Rough figures, taken from calculations and perturbed at random

We ran approximate HSE06 on a single Li atom replacing Al as a nearest neighbour of Li occupying one Al site in wurtzite AlN (remark: Li_Al–Li_Al(-4) may not be converged; Li_Al–Li_Al can rearrange into a lower defect) and found that its binding energy at E_F = the conduction band's bottom is -2.45 eV.
When the Ga vacancy beside Mg at a Ga site in β-Ga2O3 is calculated with approximate HSE06 (remark: Mg_Ga–v_Ga(+2) can rearrange into a lower defect; the host may rearrange around Mg_Ga–v_Ga(+2); Mg_Ga–v_Ga(+1) can rearrange into a lower defect; the host may rearrange around Mg_Ga–v_Ga(+1); Mg_Ga–v_Ga can rearrange into a lower defect), the depth of the +2/+1 level below the CBM is 3.65 eV.
When interstitial Ni [+2] in ZrO2 (P21/c) (monoclinic) is calculated with approximate r2SCAN (remark: At the highest saddle the closed shell isn't the lowest electronic state; If the spin changes on the way, to 2 unpaired electrons, the barrier in r2SCAN could be as low as 3.06 eV; If the spin changes on the way, to 2 unpaired electrons, the barrier in HSE06 could be as low as 2.79 eV), the rate-limiting migration barrier (within the (1 0 0) plane) is 3.49 eV.
When a nearest-neighbor pair of a C_i interstitial and substitutional N on the Si sublattice in silicon is calculated with approximate HSE06, the binding energy evaluated at mid-gap is 3.12 eV.
When Cl_O with a neighbouring V_O with charge +1 in hafnon, HfSiO4 is calculated with approximate HSE06 (remark: At the highest saddle the closed shell isn't the lowest electronic state), the energy barrier for diffusion (excluding formation) (in all three dimensions) is 4.5 eV.
When Hf on In's site next to Mo on In's site in c-In2O3 is calculated with approximate HSE06 (remark: Hf_In–Mo_In(+4) may not be converged), the binding energy for Hf_In(+1) + Mo_In(+3) → Hf_In–Mo_In(+4) is -1.03 eV.
When the B_N-N_B complex in h-BN is calculated with approximate HSE06, the stabilization energy of the pair in B_N(0) + N_B(+1) → B_N–N_B(+1) is 5.12 eV.
When La on Hf's site next to N on O's site in Hf0.5Zr0.5O2 in hafnia's polar orthorhombic form, with Hf and Zr in alternate (001) planes is calculated with approximate HSE06, the energy of the +2/0 transition below the conduction band bottom is 3.61 eV.